A fitted model's guesses for real and hypothetical materials:

ML-r²SCAN run on amorphous SiO2/HfO2 with an oxide layer of 75% In and 25% Nb (remark: a learned potential made the glass; this method failed a lab check; the HfO2 is largely crystalline) finished: ΔVT = -0.121 V
ML-r²SCAN run on RbTaSe2 (#194) finished: ε∞ (r2SCAN) = 10.7
ML-r²SCAN run on HfTi3S6 (#163), neutral vacancy on the titanium sublattice (V_Ti), Ti-rich finished: formation energy = 2.73 eV
ML-r²SCAN run on Sr3Ca2P13Au3 (#64) finished: G = 28.7 GPa